Crystal & Space group & Theory & Remark & top zone-centre optical mode [1/cm] \\
\hline
HfAlCuS₄ & Imma & ML-DFT (r2SCAN) & without LO-TO splitting & 410 \\
Pt₈Cu₅AlTa₂ & I4/mmm & ML-DFT (r2SCAN) & without LO-TO splitting & 267 \\
ScCoCu₂O₅ & C2/m & ML-PBEsol+U & without LO-TO splitting & 658 \\
WZrScO₆ & P4₂nm & ML-r2SCAN+U & without LO-TO splitting & 833 \\
C₃₀H₃₇NO₆ & P1 & ML-r2SCANh & without LO-TO splitting & 3163 \\
Ru₃Ni₂Cu₆Ga₅Sr & R3m & ML-DFT (r2SCAN) & without LO-TO splitting & 288 \\
MnNiTeO₆ & P4₂nm & ML-r2SCAN+U & without LO-TO splitting & 760 \\
NiRhTe4 & P21/c & ML-DFT (r2SCAN) & without LO-TO splitting & 205 \\
Co₃KBa₂F₁₂ & C2/m & ML-r2SCAN+U & without LO-TO splitting & 543 \\
SiPd₃O₆ & Cmmm & ML-PBEsol+U & without LO-TO splitting & 788 \\
EuSmO₃ & Pnma & ML-r2SCAN+U & without LO-TO splitting & 584 \\
Cu₆Sr₆O₁₇ & P312 & ML-DFT (r2SCAN) & without LO-TO splitting & 743 \\
Pd₂₁Nd₂As₆ & Fm3̄m & ML-DFT (r2SCAN) & without LO-TO splitting & 236 \\
Eu4SbTeH16C8N13 & Pc & ML-r2SCAN+rVV10 & without LO-TO splitting & 3587 \\
TiPbO₄ & I4₁/a & ML-PBE0 & without LO-TO splitting & 769 \\
Al₁₂Ca₂Ba₁₁Se₂O₂₉ & Pm & ML-DFT (r2SCAN) & without LO-TO splitting & 914 \\
TlHfO₅As & Pna2₁ & ML-r2SCANh & without LO-TO splitting & 966 \\
Na₂Rb₂GeS₄ & C2/c & ML-r2SCAN+rVV10 & without LO-TO splitting & 392 \\
Ga₄Ca₄P₄O₁₉ & P1̄ & ML-PBE0 & without LO-TO splitting & 1152 \\
BeGeF6 & R-3 & ML-r2SCAN+U & without LO-TO splitting & 805 \\
AgFeMgKF₁₂ & P1̄ & ML-DFT (r2SCAN) & without LO-TO splitting & 680 \\
ZrCa₄N₄ & I4̄ & ML-DFT (r2SCAN) & without LO-TO splitting & 649 \\
TlHSeO₄ & P2₁/m & ML-DFT (r2SCAN) & without LO-TO splitting & 2818 \\
LiS2 & Pnnm & ML-DFT (r2SCAN) & without LO-TO splitting & 528 \\